Machine-learning estimates, not calculations

[ML-HSE06] 4H-SiC [P63mc], F on C's site next to interstitial Na: binding energy (F(C)^{•••} + Na(i)^{•} → (F(C)–Na(i))^{••••}, positive if bound) = -1.2 eV
[ML-predicted HSE06] beta-Ga2O3 [C2/m, No. 12], copper–strontium complex (Cu(i)–Sr(Ga)): binding energy (Fermi energy at mid-gap, positive if bound) = 0.83 eV
[ML-HSE06] GaN, lithium–silver complex (Li(i)–Ag(Ga)): binding energy (neutral pair from neutral constituents, positive if bound) = 3.16 eV
[ML-predicted HSE06] corundum (Al2O3), germanium–beryllium complex (Ge(Al)–Be(Al)): binding energy (Be(Al)′ + Ge(Al)′′′ → (Be(Al)–Ge(Al))′′′′, positive if bound) = -0.85 eV
[ML-HSE06] HfZrO4 [Pc], Al on Hf's site next to Sr on Hf's site, an ordered alloy: binding energy (Al(Hf)′ + Sr(Hf)′′ → (Al(Hf)–Sr(Hf))′′′, positive if bound) = 0.09 eV
[ML-HSE06] InGaZnO4 [P2/m, No. 10], strontium–lanthanum complex (Sr(Zn)–La(Zn)), ordered mixed crystal: binding energy (La(Zn)^{•} + Sr(Zn)^{×} → (La(Zn)–Sr(Zn))^{•}, positive if bound) = 0.09 eV
[surrogate HSE06] monoclinic HfO2 [P21/c], Na on Hf's site next to Sc on Hf's site: binding energy (Na(Hf)′′′ + Sc(Hf)′ → (Na(Hf)–Sc(Hf))′′′′, positive if bound) = -0.55 eV
[ML-estimated HSE06] AlN, tin–carbon complex (Sn(Al)–C(N)): binding energy (neutral pair from neutral constituents, positive if bound) = 4.42 eV
[surrogate HSE06] GaP, phosphorus–manganese complex (P(i)–Mn(Ga)): binding energy (neutral pair from neutral constituents, positive if bound) = 1.75 eV
[surrogate HSE06] ZnO, sodium–phosphorus complex (Na(i)–P(Zn)): binding energy (neutral pair from neutral constituents, positive if bound) = -0.33 eV
[estimated HSE06] Cu2O [Pn-3m], S on O's site next to interstitial K: binding energy (Fermi energy at mid-gap, positive if bound) = 0.09 eV
[ML-predicted HSE06] alpha-quartz SiO2 [P3_221, No. 154], magnesium–iron complex (Mg(Si)–Fe(Si)): binding energy (Fe(Si)^{×} + Mg(Si)^{•} → (Fe(Si)–Mg(Si))^{•}, positive if bound) = 1.59 eV
[surrogate HSE06] Si, nitrogen–beryllium complex (N(i)–Be(Si)): binding energy (Be(Si)′′ + N(i)^{•} → (Be(Si)–N(i))′, positive if bound) = 1.74 eV
[surrogate HSE06] bixbyite In2O3 [Ia-3], Se on O's site next to Sn on In's site: binding energy (Se(O)^{×} + Sn(In)^{•} → (Se(O)–Sn(In))^{•}, positive if bound) = -0.01 eV
[surrogate HSE06] cubic CaF2, selenium–lithium complex (Se(F)–Li(Ca)): binding energy (neutral pair from neutral constituents, positive if bound) = 3.8 eV
[ML-predicted HSE06] zinc-blende SiGe [F-43m, No. 216], lithium–carbon complex (Li(i)–C(Si)), ordered mixed crystal: binding energy (C(Si)^{×} + Li(i)^{•} → (C(Si)–Li(i))^{•}, positive if bound) = -0.06 eV
[surrogate HSE06] rutile (TiO2), chlorine–aluminum complex (Cl(i)–Al(Ti)): binding energy (Al(Ti)′ + Cl(i)^{×} → (Al(Ti)–Cl(i))′, positive if bound) = 0.3 eV
[surrogate HSE06] diamond-cubic Ge [Fd-3m], As on Ge's site next to interstitial Cu: binding energy (As(Ge)^{•} + Cu(i)^{•} → (As(Ge)–Cu(i))^{••}, positive if bound) = -0.3 eV
[surrogate HSE06] monoclinic ZrO2 [P21/c], As on Zr's site next to interstitial O: binding energy (neutral pair from neutral constituents, positive if bound) = 1.04 eV
[ML-estimated HSE06] rutile SnO2 [P42/mnm], Ba on Sn's site next to Be on Sn's site: binding energy (neutral pair from neutral constituents, positive if bound) = 2.48 eV
[surrogate HSE06] CuAu-I ordered InGaAs2 [P-4m2, No. 115], silicon–beryllium complex (Si(In)–Be(In)), ordered mixed crystal: binding energy (Be(In)′ + Si(In)^{•} → (Be(In)–Si(In))^{×}, positive if bound) = 0.17 eV
[estimated HSE06] beta-Si3N4, phosphorus–beryllium complex (P(N)–Be(Si)): binding energy (Be(Si)^{×} + P(N)^{••} → (Be(Si)–P(N))^{••}, positive if bound) = 4.96 eV
[ML-predicted HSE06] hexagonal La2O3, strontium–gallium complex (Sr(La)–Ga(La)): binding energy (Ga(La)^{•} + Sr(La)^{×} → (Ga(La)–Sr(La))^{•}, positive if bound) = 0.55 eV